Estimates from a network trained on simulations for real and hypothetical materials.

Within ML-hybrid DFT (HSE06), AlSn4O8 [P-62m] is found to have a predicted energy band gap of 0.09 eV.